{"compound": "NdS6Y3", "space_group": "P21/m, no. 11", "method": "ML-r2SCAN meta-GGA", "average energy of the polar longitudinal-optic modes [meV]": 38.8}
{"compound": "C8H18BBr2NO2", "space_group": "P-1", "method": "ML-r2SCAN+rVV10 and r2SCAN", "average energy of the polar longitudinal-optic modes [meV]": 35.3}
{"compound": "B2O6Sr2Zn", "space_group": "R-3m, no. 166", "method": "ML-r2SCAN meta-GGA", "average energy of the polar longitudinal-optic modes [meV]": 52.5}
{"compound": "Bi3TaO7", "space_group": "P-1", "method": "ML-r2SCAN meta-GGA", "average energy of the polar longitudinal-optic modes [meV]": 58.6}
{"compound": "Al2S4Zn", "space_group": "Cm, no. 8", "method": "ML-r2SCAN+rVV10 and r2SCAN", "average energy of the polar longitudinal-optic modes [meV]": 46.1}
{"compound": "Mg2NiO3", "space_group": "Cc, no. 9", "method": "ML-r2SCAN meta-GGA", "average energy of the polar longitudinal-optic modes [meV]": 79.4}
{"compound": "O3SSr", "space_group": "P63mc, no. 186", "method": "ML-r2SCAN+U", "average energy of the polar longitudinal-optic modes [meV]": 40.2}
{"compound": "Na2O7W2", "space_group": "P-1, no. 2", "method": "ML-r2SCAN meta-GGA", "average energy of the polar longitudinal-optic modes [meV]": 59.6}